Rough figures, taken from calculations and perturbed at random

We ran approximate HSE06 on Ba on Hf's site next to a vacancy of O in monoclinic HfO2 in P21/c (remark: at or just beyond a band edge in HSE06) and found that its E(−4/−3) - E_VBM is 5.81 eV.